Surrogate-model predictions

crystal & space group & system & theory & remark & result \\
\hline
4H-SiC & - & 1NN complex of one S atom in place of a host C atom with S occupying one C site & ML-predicted HSE06 & - & pair binding energy at total charge 0 0.27 eV \\
HfO2 & P21/c & Pd(i) in the +2 charge state, monoclinic & surrogate HSE06 & - & kinetic barrier to long-range diffusion 3.7 eV \\
α-Al2O3 & - & C_Al-Si_O pair & ML-HSE06 & shallow levels aren't counted & location of ε(+5/+3) above the valence band edge 1.99 eV \\
monoclinic ZrO2 & - & nearest-neighbor pair of a Fe_i interstitial and C on the Zr site & ML-estimated HSE06 & shallow levels aren't counted & ε(+1/0) above the valence band maximum 3.36 eV \\